Machine-learning estimates, not calculations

| formula | functional | remark | work of separation [J/m²] |
|---|---|---|---|
| tetragonal Nb<sub>5</sub>Se<sub>4</sub>(110) deposited on trigonal PtSe<sub>2</sub>(0001) | ML-estimated r2SCAN+rVV10 | - | 0.64 |
| cubic ScS(100) deposited on TaN(10-10) [P-6m2] | ML-estimated r2SCAN+rVV10 | - | 1.9 |
| Im-3m Nb(100) on Pnma NiGe(101) | ML-estimated r2SCAN+rVV10 | - | 4.23 |
| orthorhombic BaAg<sub>2</sub>(112) deposited on cubic NdZn(110) | ML-estimated r2SCAN+rVV10 | - | 1.54 |
| cubic TiRu(100) deposited on cubic ScAl<sub>3</sub>(100) | ML-estimated r2SCAN+rVV10 | - | 5.02 |
| orthorhombic WP<sub>2</sub>(010) deposited on trigonal Ta<sub>2</sub>N(10-10) | ML-estimated r2SCAN+rVV10 | - | 2.99 |
| cubic HoMg(110) deposited on rhombohedral LaAlO<sub>3</sub>(10-14) | ML-estimated r2SCAN+rVV10 | this method failed a lab check: work of separation | 2.44 |
| P63/mmc NbSe2(0001) on Fm-3m SrSe(100) | ML-estimated r2SCAN+rVV10 | this method failed a lab check: work of separation | 0.45 |
| tetragonal NbAs(101) deposited on tetragonal Ta<sub>2</sub>Si(101) | ML-estimated r2SCAN+rVV10 | - | 3.24 |
| hexagonal MgB<sub>2</sub>(10-11) deposited on monoclinic NbSe<sub>3</sub>(001) | ML-estimated r2SCAN+rVV10 | - | 1.23 |
| P-421c Pd4Se(110) on Fm-3m ScS(100) | ML-estimated r2SCAN+rVV10 | - | 2.69 |
| cubic PtAl(100) deposited on hexagonal Nb<sub>3</sub>Te<sub>4</sub>(10-10) | ML-estimated r2SCAN+rVV10 | - | 1.5 |